Estimated by a model fitted to DFT

{"formula": "theta-Al₂O₃", "case": "vacancy–Li complex (V(Al)–Liᵢ)", "xc": "ML-estimated HSE06", "binding energy for n-type limit, EF = Ec (energy cost of separating the pair) [eV]": 2.97}
{"formula": "fcc Pt", "case": "diffusion of interstitial F", "xc": "ML-predicted r²SCAN", "migration barrier [eV]": 1.08}
{"formula": "baddeleyite-type HfO₂", "case": "Se–vacancy complex (SeO–VHf)", "xc": "estimated HSE06", "remark": "shallow levels aren't counted", "Ec − ε(+2/+4) [eV]": 4.2}
{"formula": "hexagonal La2O3", "sg": "P-3m1", "case": "Ag on La's site next to Na on La's site", "xc": "surrogate HSE06", "remark": "shallow levels aren't counted", "ε(-4/-2) − Ev [eV]": 1.62}
{"formula": "In2O3", "sg": "Ia-3", "case": "Ge migration by the interstitial mechanism, bixbyite, charge +4", "xc": "surrogate r²SCAN", "migration barrier [eV]": 1.48}
{"formula": "zinc-blende InP", "sg": "F-43m", "case": "Be–O complex (Be(In)–Oᵢ)", "xc": "ML-predicted HSE06", "binding energy for Be(In)[-1] + Oᵢ[0] → (Be(In)–Oᵢ)[-1] (energy cost of separating the pair) [eV]": 0.41}
{"formula": "zinc-blende CdTe", "case": "Be–Si complex (BeCd–SiCd)", "xc": "ML-predicted HSE06", "binding energy for neutral pair from neutral constituents (energy cost of separating the pair) [eV]": 0.15}
{"formula": "wurtzite GaN", "case": "Sn–O complex (Sn(Ga)–Oᵢ)", "xc": "ML-predicted HSE06", "binding energy for Sn(Ga)[+1] + Oᵢ[-2] → (Sn(Ga)–Oᵢ)[-1] (energy cost of separating the pair) [eV]": 1.06}
{"formula": "diamond cubic Si", "sg": "Fd-3m", "case": "Cr–vacancy complex (CrSi–VSi)", "xc": "ML-predicted HSE06", "binding energy for Cr(Si)[0] + V(Si)[0] → (Cr(Si)–V(Si))[0] (energy cost of separating the pair) [eV]": 2.12}
{"formula": "alpha-SnO", "sg": "P4/nmm", "case": "B on Sn's site next to a vacancy of Sn", "xc": "ML-predicted HSE06", "binding energy for neutral pair from neutral constituents (energy cost of separating the pair) [eV]": 1.38}
{"formula": "wurtzite ZnO", "case": "migration of the Re(Zn)–V(Zn) pair, neutral", "xc": "ML-predicted HSE06", "migration barrier [eV]": 2.11}
{"formula": "ZrSiO4", "sg": "I41/amd", "case": "Re on Si's site next to interstitial Li", "xc": "surrogate HSE06", "remark": "shallow levels aren't counted", "ε(-2/-1) − Ev [eV]": 5.72}
{"formula": "zinc-blende Si₀.₅Ge₀.₅", "case": "Ga–S complex (GaSi–SGe), alloy with ordered site occupancy", "xc": "estimated HSE06", "binding energy for EF = Ev + Eg/2 (energy cost of separating the pair) [eV]": 1.19}
{"formula": "MgO", "sg": "Fm-3m", "case": "Ga on Mg's site next to Sb on Mg's site", "xc": "surrogate HSE06", "binding energy for Ga(Mg)[+1] + Sb(Mg)[+3] → (Ga(Mg)–Sb(Mg))[+4] (energy cost of separating the pair) [eV]": -1.09}
{"formula": "orthorhombic Si₂N₂O", "case": "diffusion of interstitial Zr, +4 charge state", "xc": "ML-r²SCAN", "migration barrier [eV]": 1.53}
{"formula": "2H-MoS₂", "sg": "P6₃/mmc", "case": "Ag–Fe complex (Ag(Mo)–Feᵢ)", "xc": "ML-HSE06", "binding energy for Ag(Mo)[-1] + Feᵢ[+1] → (Ag(Mo)–Feᵢ)[0] (energy cost of separating the pair) [eV]": 1.59}
{"formula": "TiO2", "sg": "I41/amd", "case": "Mo migration by the interstitial mechanism, anatase, charge +6", "xc": "ML-HSE06", "migration barrier [eV]": 2.36}
{"formula": "β-Si₃N₄", "sg": "P6₃/m", "case": "La–P complex (LaSi–PN)", "xc": "ML-estimated HSE06", "remark": "shallow levels aren't counted", "ε(-1/0) − Ev [eV]": 2.27}
{"formula": "hafnon (HfSiO₄)", "case": "Mg–vacancy complex (MgHf–VHf)", "xc": "ML-estimated HSE06", "remark": "shallow levels aren't counted", "ε(-6/-4) − Ev [eV]": 2.81}
{"formula": "β-Ga₂O₃", "case": "migration of the P(O)–V(O) pair, +1 charge state", "xc": "surrogate HSE06", "migration barrier [eV]": 2.49}
{"formula": "C-type Y₂O₃", "case": "Cu–F complex (Cuᵢ–Fᵢ)", "xc": "surrogate HSE06", "remark": "shallow levels aren't counted", "ε(-2/0) − Ev [eV]": 5.09}
{"formula": "ordered Hf₀.₅Zr₀.₅O₂", "sg": "Pc", "case": "Ga–O complex (Ga(Zr)–Oᵢ), alloy with ordered site occupancy", "xc": "ML-predicted HSE06", "binding energy for Fermi level at the host's own trapped hole's level (energy cost of separating the pair) [eV]": 0.71}
{"formula": "h-BN", "sg": "P63/mmc", "case": "O on N's site next to Sn on B's site", "xc": "ML-HSE06", "remark": "shallow levels aren't counted", "ε(-1/0) − Ev [eV]": 5.25}
{"formula": "monoclinic ZrO₂", "sg": "P2₁/c", "case": "Mg–Sn complex (MgZr–SnZr)", "xc": "ML-HSE06", "remark": "shallow levels aren't counted", "ε(0/+1) − Ev [eV]": 0.67}